Machine-learning estimates, not calculations

We ran surrogate r2SCAN+rVV10 on LaPd<sub>3</sub> (110) (Pm-3m)/Nb<sub>2</sub>Se (001) (C2/m) and found that its separation work is 1.87 J/m2. When ZrMo<sub>2</sub> (100) (Fd-3m)/Zr<sub>5</sub>Si<sub>3</sub> (10-10) (P6<sub>3</sub>/mcm) is calculated with surrogate r2SCAN+rVV10, the separation work is 4.07 J/m2. We ran surrogate r2SCAN+rVV10 on Al (111) (Fm-3m)/Ac<sub>2</sub>O<sub>3</sub> (0001) (P-3m1) (remark: this method failed a lab check: work of separation) and found that its separation work is 1.14 J/m2. When a film of CuZn (110) on BaO (110) is calculated with surrogate r2SCAN+rVV10 (remark: this method failed a lab check: a work of adhesion's change between two substrates), the ideal work of separation (W<sub>sep</sub>) is 1.43 J/m2. When BN (0001) (P6<sub>3</sub>/mmc)/LaAsTe (101) (Pnma) is calculated with surrogate r2SCAN+rVV10, the separation work is 0.26 J/m2. When Al (110) (Fm-3m)/ZnGa<sub>2</sub>O<sub>4</sub> (100) (Fd-3m) is calculated with surrogate r2SCAN+rVV10 (remark: this method failed a lab check: work of separation), the separation work is 2.39 J/m2. We ran surrogate r2SCAN+rVV10 on P63/mmc Zn(0001) on P-3m1 MgAl2C2(0001) (remark: this method failed a lab check: work of separation) and found that its separation work is 1.2 J/m2. When NdCd (100) (Pm-3m)/MgO (100) (Fm-3m) is calculated with surrogate r2SCAN+rVV10 (remark: this method failed a lab check: work of separation), the separation work is 0.78 J/m2. When Ta<sub>2</sub>C (0001) (P-3m1)/LaMg<sub>3</sub> (111) (Fm-3m) is calculated with surrogate r2SCAN+rVV10, the separation work is 3.01 J/m2. When Sr<sub>3</sub>P<sub>4</sub> (100) (Fdd2)/BaZrO<sub>3</sub> (100) (Pm-3m) is calculated with surrogate r2SCAN+rVV10, the separation work is 0.77 J/m2. When Ni(111) on PbF2(110) (fluorite structure) is calculated with surrogate r2SCAN+rVV10 (remark: this method failed a lab check: a work of adhesion's change between two substrates), the ideal work of separation (W<sub>sep</sub>) is 0.74 J/m2. When MoC (11-20) (P-6m2)/Cu (111) (Fm-3m) is calculated with surrogate r2SCAN+rVV10, the separation work is 3.33 J/m2. When a film of Cu (001) on Re-terminated ReB<sub>2</sub> (0001) is calculated with surrogate r2SCAN+rVV10 (remark: this method has passed no lab check, and failed one on pairs that react), the ideal work of separation (W<sub>sep</sub>) is 4.4 J/m2. We ran surrogate r2SCAN+rVV10 on Cu3Au(111) on ZnF2(100) (rutile structure) (remark: this method has passed no lab check, and failed one on pairs that react) and found that its ideal work of separation (W<sub>sep</sub>) is 0.6 J/m2. When RbErO<sub>2</sub> (0001) (R-3m)/MgSiAs<sub>2</sub> (001) (I-42d) is calculated with surrogate r2SCAN+rVV10, the separation work is 0.34 J/m2. When Au (110) (Fm-3m)/Mo<sub>3</sub>Si (110) (Pm-3n) is calculated with surrogate r2SCAN+rVV10, the separation work is 3.99 J/m2.